Estimates for ideal, clean interfaces

When RuAl (110) bonded to Ta-terminated TaN (0001) (tungsten carbide type) is calculated with ML-estimated r²SCAN+rVV10 (remark: this method has passed no lab check, and failed one on pairs that react), the interface separation energy is 5.59 J/m^2. We ran ML-estimated r²SCAN+rVV10 on I4mm Pb2ZrTiO6 (100) [perovskite (110)] on Fm-3m BaO (100) and found that its work of separation per unit area is 0.96 J/m^2. When I4_1md TaAs (001) on P4_2/mcm AgTaF6 (001) is calculated with ML-estimated r²SCAN+rVV10 (remark: this method failed a lab check: work of separation), the work of separation per unit area is 1.37 J/m^2. When I-42d CuGaS2(110) on Pnma YAlO3(100) is calculated with ML-estimated r²SCAN+rVV10, the work of separation per unit area is 1.4 J/m^2. When F-43m CdS (110) on Pnma PbCl2 (100) is calculated with ML-estimated r²SCAN+rVV10, the work of separation per unit area is 0.41 J/m^2. We ran ML-estimated r²SCAN+rVV10 on R-3 Pd20Te7 (11-20) on P6_3/mmc Pm (0001) and found that its work of separation per unit area is 3.18 J/m^2. When Fm-3m KCl (100) on P6_3/mmc SrAgP (10-12) is calculated with ML-estimated r²SCAN+rVV10, the work of separation per unit area is 0.46 J/m^2. When Pm-3m NiAl (110) on C2/m BiSe2 (100) is calculated with ML-estimated r²SCAN+rVV10 (remark: this method failed a lab check: work of separation), the work of separation per unit area is 1.55 J/m^2. When Fm-3m ThN(111) on Fm-3m TaC(100) is calculated with ML-estimated r²SCAN+rVV10, the work of separation per unit area is 2.81 J/m^2. We ran ML-estimated r²SCAN+rVV10 on R-3m KDyS2 (10-14) on Pnma CsPbBr3 (010) and found that its work of separation per unit area is 0.63 J/m^2. We ran ML-estimated r²SCAN+rVV10 on I41/a CaMoO4(001) on Pm-3m CsPbF3(100) and found that its work of separation per unit area is 0.39 J/m^2. When Pm-3m NbO (100) on Fd-3m LiZn (100) is calculated with ML-estimated r²SCAN+rVV10, the work of separation per unit area is 3.24 J/m^2.